Properties predicted by machine learning for materials that may not exist (not first-principles results)

monoclinic Al1 Ca2 S5 Sb1 (space group C2/c)
functional: ML-r2SCAN+rVV10
zero-point energy: 38 meV per atom

monoclinic As1 Be1 Li1 Se3 (space group Cm)
functional: ML-DFT (r2SCAN)
zero-point energy: 40 meV per atom

LaInNb<sub>2</sub>O<sub>8</sub> (space group P-1, triclinic)
functional: ML-DFT (r2SCAN)
zero-point energy: 65 meV per atom

MnSi2Bi6Pb2S20 (space group P42/mnm)
functional: ML-DFT (r2SCAN)
zero-point energy: 35 meV per atom